Task: estimate the ML-r2SCAN+rVV10 shifted to the HSE06 gap result for Cs2CdCl2F2 (space group I4/mmm).
Answer: zero-frequency electronic birefringence Δn(0) 0.049

Task: estimate the ML-r2SCAN+rVV10 result for a film of Os(0001) on SrMoO4(112) (scheelite type) (remark: this method failed a lab check).
Answer: θc 138 degrees

Task: estimate the ML-r2SCAN+rVV10 result for cubic Cs5Ca2PaSn2Br18 (space group #225).
Answer: estimated SOC-corrected band gap 1.54 eV

Q: What does ML-r2SCAN give for orthorhombic CsNa2PO3 (space group #33)?
A: The intensity of the strongest IR band is 747 km/mol.